Estimates for ideal, clean interfaces

When the TiC (100)/ThSe2 (100) interface is calculated with ML-estimated r2SCAN+rVV10 (remark: this method failed a lab check: work of separation), the work of separation W_sep is 0.43 J m⁻². When Pm-3m NbRh3(100) on P6/mmm ZrB2(0001) is calculated with ML-estimated r2SCAN+rVV10, the work of separation W_sep is 5.84 J m⁻². We ran ML-estimated r2SCAN+rVV10 on P63/mmc Ti3Al(10-10) on P63/mmc MnAs(10-10) and found that its work of separation W_sep is 2.99 J m⁻². When C2/m TaAs2(20-1) on Fm-3m RbBr(100) is calculated with ML-estimated r2SCAN+rVV10 (remark: this method failed a lab check: work of separation), the work of separation W_sep is 0.32 J m⁻². We ran ML-estimated r2SCAN+rVV10 on rock salt-type KBr (110) covered by Pt3Sn (111) (remark: this method failed a lab check: a work of adhesion's change between two substrates) and found that its work of separation W_sep is 0.55 J m⁻². When the ZnCl2 (100)/CaUO4 (01-12) interface is calculated with ML-estimated r2SCAN+rVV10, the work of separation W_sep is 0.84 J m⁻². When Pnma IrSi(010) on P63/mmc Ta3AlC2(0001) is calculated with ML-estimated r2SCAN+rVV10, the work of separation W_sep is 5.07 J m⁻². We ran ML-estimated r2SCAN+rVV10 on the RuP2 (101)/AlAs (110) interface and found that its work of separation W_sep is 1.62 J m⁻². When the LiPd (10-10)/SrMg (100) interface is calculated with ML-estimated r2SCAN+rVV10, the work of separation W_sep is 2.76 J m⁻². When the HfGe2 (001)/MnIr (110) interface is calculated with ML-estimated r2SCAN+rVV10, the work of separation W_sep is 3.71 J m⁻². We ran ML-estimated r2SCAN+rVV10 on CrB-type YSi (010) covered by Sr (111) (remark: this method has passed no lab check, and failed one on pairs that react) and found that its work of separation W_sep is 1.15 J m⁻². When the Ti2O3 (11-20)/Na2PtO2 (011) interface is calculated with ML-estimated r2SCAN+rVV10 (remark: this method failed a lab check: work of separation), the work of separation W_sep is 0.54 J m⁻². We ran ML-estimated r2SCAN+rVV10 on the bcc W (110)/Fe2O3 (10-11) interface (remark: this method failed a lab check: work of separation) and found that its work of separation W_sep is 2.83 J m⁻². When Fm-3m Cu(100) on Fm-3m RbF(100) is calculated with ML-estimated r2SCAN+rVV10 (remark: this method failed a lab check: work of separation), the work of separation W_sep is 0.36 J m⁻². We ran ML-estimated r2SCAN+rVV10 on the YB12 (110)/Mo2B (101) interface and found that its work of separation W_sep is 4.97 J m⁻². When the PtSe2 (0001)/Mo2GaC (0001) interface is calculated with ML-estimated r2SCAN+rVV10, the work of separation W_sep is 2.3 J m⁻². When the LaSn3 (110)/Cu (100) interface is calculated with ML-estimated r2SCAN+rVV10, the work of separation W_sep is 2.01 J m⁻². When the NdScO3 (001)/CuInSe2 (110) interface is calculated with ML-estimated r2SCAN+rVV10, the work of separation W_sep is 1.16 J m⁻². We ran ML-estimated r2SCAN+rVV10 on the TiIr3 (100)/RbErS2 (10-11) interface (remark: this method failed a lab check: work of separation) and found that its work of separation W_sep is 1.52 J m⁻². We ran ML-estimated r2SCAN+rVV10 on the Y2BiO2 (001)/RbLaO2 (10-14) interface (remark: this method failed a lab check: work of separation) and found that its work of separation W_sep is 0.94 J m⁻². When the TaB (010)/AgInSe2 (101) interface is calculated with ML-estimated r2SCAN+rVV10 (remark: this method failed a lab check: work of separation), the work of separation W_sep is 2.78 J m⁻². We ran ML-estimated r2SCAN+rVV10 on the Pt6Si5 (001)/MgV2O6 (001) interface (remark: this method failed a lab check: work of separation) and found that its work of separation W_sep is 0.83 J m⁻². When F-43m AlAs(110) on Pa-3 PtP2(100) is calculated with ML-estimated r2SCAN+rVV10, the work of separation W_sep is 1.7 J m⁻². When the SrPd5 (10-10)/Mg4Nb2O9 (0001) interface is calculated with ML-estimated r2SCAN+rVV10 (remark: this method failed a lab check: work of separation), the work of separation W_sep is 1.14 J m⁻².